Compound	Space group	Method	Optical dielectric constant
CsErZnSe3	Cmcm	ML-r2SCAN and r2SCAN+rVV10	5.06
Ba2MnRuO6	C2/m	ML-r2SCAN+U and HSE06	6.32